At the ML-HSE level, S78Si22 glass (remark: a learned potential made the glass) shows an estimated electronic gap not counting tail states of 3.7 eV.
According to ML-r2SCAN+D3, Ge19Sb19Se16Si20Te26 glass (remark: a learned potential made the glass) has an estimated electronic gap not counting tail states of 1.2 eV.
At the ML-HSE level, Si0.52La0.33Al0.15O1.76 glass (remark: a learned potential made the glass) shows an estimated Eg (with band tails) of 5.7 eV.
At the ML-HSE level, amorphous Sc56Si34Y10 oxide (remark: a learned potential made the glass) shows an estimated Eg (with band tails) of 5.5 eV.
At the ML-HSE level, Si0.56Ta0.34Ti0.1OxNy glass (N/(N+O) = 0.39) (remark: a learned potential made the glass) shows an estimated Eg (with band tails) of 3.1 eV.
According to ML-HSE, Si0.57Al0.43OxNy glass (N/(N+O) = 0.22) (remark: a learned potential made the glass) has an estimated Eg (with band tails) of 4.7 eV.
According to ML-r²SCAN, amorphous La71Si22Ti7 oxide (remark: a learned potential made the glass) has an estimated Eg (with band tails) of 3.9 eV.
According to ML-HSE, amorphous Si25As19Se56 (remark: a learned potential made the glass) has an estimated electronic gap not counting tail states of 2.6 eV.
According to ML-r²SCAN, amorphous (SiO₂)₀.₉₂₅(La₂O₃)₀.₀₇₅ (remark: a learned potential made the glass) has an estimated Eg (with band tails) of 4.6 eV.
According to ML-r²SCAN, amorphous Ta46Si27Al27 oxide (remark: a learned potential made the glass) has an estimated Eg (with band tails) of 3.7 eV.
According to ML-r²SCAN, amorphous Se47La39Ta14 oxide (remark: a learned potential made the glass) has an estimated Eg (with band tails) of 3.5 eV.
At the ML-HSE level, amorphous Sb57Y24Sc19 oxide (remark: a learned potential made the glass) shows an estimated Eg (with band tails) of 4.1 eV.
According to ML-r2SCAN+D3, As66Se34 glass (remark: a learned potential made the glass) has an estimated electronic gap not counting tail states of 1.5 eV.
At the ML-HSE level, amorphous Ge34Sb13Se27Te26 (remark: a learned potential made the glass) shows an estimated electronic gap not counting tail states of 1.5 eV.
According to ML-r2SCAN+D3, Ga19Sb45Se6Te30 glass (remark: a learned potential made the glass) has an estimated electronic gap not counting tail states of 1.1 eV.
According to ML-r2SCAN+D3, Al6Ge15Te79 glass (remark: a learned potential made the glass) has an estimated electronic gap not counting tail states of 1.0 eV.
According to ML-r²SCAN, amorphous Si48Sr28Al21Ti3 oxynitride with 30% N (remark: a learned potential made the glass) has an estimated Eg (with band tails) of 2.9 eV.
According to ML-r2SCAN+D3, S50Sb11Si17Te22 glass (remark: a learned potential made the glass) has an estimated electronic gap not counting tail states of 1.7 eV.
According to ML-r2SCAN+D3, Ge51Se49 glass (remark: a learned potential made the glass) has an estimated electronic gap not counting tail states of 1.5 eV.
At the ML-r²SCAN level, Si0.58Al0.31Ta0.11OxNy glass (N/(N+O) = 0.24) (remark: a learned potential made the glass) shows an estimated Eg (with band tails) of 3.0 eV.
According to ML-HSE, In0.86Al0.14OxNy glass (N/(N+O) = 0.39) (remark: a learned potential made the glass) has an estimated Eg (with band tails) of 2.5 eV.
According to ML-HSE, amorphous Si71Y29 oxynitride with 28% N (remark: a learned potential made the glass) has an estimated Eg (with band tails) of 4.6 eV.
According to ML-r²SCAN, Mg0.35Al0.33La0.32OxNy glass (N/(N+O) = 0.23) (remark: a learned potential made the glass) has an estimated Eg (with band tails) of 2.7 eV.
According to ML-r2SCAN+D3, Ge11Te89 glass (remark: a learned potential made the glass) has an estimated electronic gap not counting tail states of 0.9 eV.